Surrogate-model predictions

When the orthorhombic Ag$_3$Sn(001)/orthorhombic BeSiN$_2$(100) interface is calculated with ML-estimated r2SCAN+rVV10 (remark: this method failed a lab check: work of separation), the work per unit area to separate the interface into two free surfaces is 1.7 J m-2. We ran ML-estimated r2SCAN+rVV10 on the tetragonal CaMoO$_4$(001)/orthorhombic MgSiN$_2$(010) interface and found that its work per unit area to separate the interface into two free surfaces is 1.9 J m-2. When the hexagonal Nb$_2$GaC(0001)/monoclinic Bi$_2$O$_3$(010) interface is calculated with ML-estimated r2SCAN+rVV10 (remark: this method failed a lab check: work of separation), the work per unit area to separate the interface into two free surfaces is 1.8 J m-2. We ran ML-estimated r2SCAN+rVV10 on the cubic Al(100)/orthorhombic HfGe$_2$(010) interface and found that its work per unit area to separate the interface into two free surfaces is 2.3 J m-2. We ran ML-estimated r2SCAN+rVV10 on Be(0001) on KTaO3(110) (cubic perovskite structure) (remark: this method failed a lab check: a work of adhesion's change between two substrates) and found that its reversible work per unit area to separate the interface into two free surfaces is 1 J m-2. When the tetragonal TiAl$_3$(101)/orthorhombic SrV$_2$O$_6$(001) interface is calculated with ML-estimated r2SCAN+rVV10 (remark: this method failed a lab check: work of separation), the work per unit area to separate the interface into two free surfaces is 2 J m-2. When Pnma LaYO3(100) on P4/nmm AgLaOS(102) is calculated with ML-estimated r2SCAN+rVV10, the work per unit area to separate the interface into two free surfaces is 1.1 J m-2. We ran ML-estimated r2SCAN+rVV10 on Au(111) on Sr-ended SrZrO3(101) (orthorhombic perovskite structure) (remark: this method failed a lab check: a work of adhesion's change between two substrates) and found that its reversible work per unit area to separate the interface into two free surfaces is 0.9 J m-2. When the cubic Mo$_3$Si(100)/tetragonal Ca$_4$Sb$_2$O(001) interface is calculated with ML-estimated r2SCAN+rVV10 (remark: this method failed a lab check: work of separation), the work per unit area to separate the interface into two free surfaces is 2 J m-2. We ran ML-estimated r2SCAN+rVV10 on the rhombohedral RbPrSe$_2$(10-11)/tetragonal CdSiAs$_2$(110) interface and found that its work per unit area to separate the interface into two free surfaces is 0.3 J m-2. When Cr(110) on Al2SiO5(101) (andalusite structure) is calculated with ML-estimated r2SCAN+rVV10 (remark: this method failed a lab check: a work of adhesion's change between two substrates), the reversible work per unit area to separate the interface into two free surfaces is 1.6 J m-2. We ran ML-estimated r2SCAN+rVV10 on the cubic Ti$_3$AlC(100)/orthorhombic TiGe$_2$(001) interface and found that its work per unit area to separate the interface into two free surfaces is 3.4 J m-2. We ran ML-estimated r2SCAN+rVV10 on the monoclinic As$_2$Te$_3$(001)/rhombohedral KNdS$_2$(10-11) interface and found that its work per unit area to separate the interface into two free surfaces is 0.4 J m-2. We ran ML-estimated r2SCAN+rVV10 on the cubic NdMg$_2$(111)/cubic PrB$_6$(111) interface and found that its work per unit area to separate the interface into two free surfaces is 2.4 J m-2. When the tetragonal ZnSnAs$_2$(110)/cubic Ag$_3$PO$_4$(110) interface is calculated with ML-estimated r2SCAN+rVV10, the work per unit area to separate the interface into two free surfaces is 1.1 J m-2. When P63/mmc AlTi4N3(0001) on Im-3m Na(111) is calculated with ML-estimated r2SCAN+rVV10, the work per unit area to separate the interface into two free surfaces is 1.5 J m-2. When the cubic LaNi$_2$(100)/orthorhombic Sr$_2$Si(001) interface is calculated with ML-estimated r2SCAN+rVV10 (remark: this method failed a lab check: work of separation), the work per unit area to separate the interface into two free surfaces is 1.8 J m-2. When the IrO$_2$(100) (rutile structure)/Ta(110) interface is calculated with ML-estimated r2SCAN+rVV10 (remark: this method has passed no lab check, and failed one on pairs that react), the reversible work per unit area to separate the interface into two free surfaces is 5.5 J m-2. When Im-3m W(110) on Pnma Sb2S3(100) is calculated with ML-estimated r2SCAN+rVV10 (remark: this method failed a lab check: work of separation), the work per unit area to separate the interface into two free surfaces is 2.4 J m-2. We ran ML-estimated r2SCAN+rVV10 on the orthorhombic Mo$_2$C(101)/orthorhombic Sr$_2$PdO$_3$(001) interface (remark: this method failed a lab check: work of separation) and found that its work per unit area to separate the interface into two free surfaces is 1.9 J m-2. We ran ML-estimated r2SCAN+rVV10 on the tetragonal FePt(101)/orthorhombic NiGe(001) interface and found that its work per unit area to separate the interface into two free surfaces is 2.7 J m-2. We ran ML-estimated r2SCAN+rVV10 on the tetragonal TlInSe$_2$(110)/rhombohedral NaNO$_3$(10-14) interface and found that its work per unit area to separate the interface into two free surfaces is 0.3 J m-2. We ran ML-estimated r2SCAN+rVV10 on the orthorhombic Pd$_7$Se$_4$(010)/cubic YAg(100) interface and found that its work per unit area to separate the interface into two free surfaces is 3.8 J m-2. When the cubic MgAu(110)/hexagonal NbGe$_2$(10-10) interface is calculated with ML-estimated r2SCAN+rVV10, the work per unit area to separate the interface into two free surfaces is 1.9 J m-2.